Surrogate-model predictions

Crystal; Functional; Remark; Work of interfacial separation [J/m2]
NiTe2 (0001) (P-3m1) deposited on AgInTe2 (001) (I-42d); ML-predicted r2SCAN+rVV10; this method failed a lab check: work of separation; 0.25